These calculated values have been blurred a little, so none is exact.

Within the approximate r2SCAN approximation, the migration energy in the (0 0 1) plane for interstitial La diffusion in ordered zinc-blende In₀.₅Ga₀.₅As (P4̄m2, q = +3) takes the value 1.20 eV.
With the approximate HSE06 functional, the 3D migration barrier for Cl migration by the interstitial mechanism in BN (F-43m, zinc-blende, charge -1) (remark: The final single points moved r2SCAN's barrier by +0.13 eV, so it depends on the k-points, or on which electronic state a run finds; At the highest saddle the closed shell isn't the lowest electronic state; If the spin changes on the way, to 2 unpaired electrons, the barrier in r2SCAN in the smaller cell could be as low as 2.69 eV) works out to 2.8 eV.
What does approximate HSE06 give for the migration energy in the (0 0 1) plane of interstitial Ge diffusion in wurtzite ZnO (P6₃mc, q = +4) (remark: In r2SCAN a form with the displaced host atom further from the guest, or the host further rearranged, lies up to 0.5 eV below the lowest compact form)? 1.6 eV.
If you need the barrier to migration in the [0 1 0] direction for V(O)-mediated N(O) diffusion in θ-Al₂O₃ (C2/m, q = +1), approximate r2SCAN gives 2.9 eV.
